compound  symmetry  method  remark  highest phonon wavenumber at q = 0 (without LO–TO splitting) [cm-1]
Ni2PtTiO6  R3, #146  ML-r²SCAN+U  without LO-TO splitting  705
NaGaSn  P6_3mc, #186  ML-r²SCAN  without LO-TO splitting  211
NaYRuH6  F-43m  ML-r²SCAN  without LO-TO splitting  1889
CaNb2CN4  P2_1/m, #11  ML-r²SCAN  without LO-TO splitting  1811
Ca2HfCrMoPO10  I-4  ML-r²SCAN+U  without LO-TO splitting  968
AmRu3O6  Immm, #71  ML-PBEsol+U  without LO-TO splitting  630
BeSe  F-43m, #216  ML-r²SCAN  without LO-TO splitting  518
CaMg2Si2O7·H2O  Aea2, #41  ML-r²SCAN  without LO-TO splitting  3666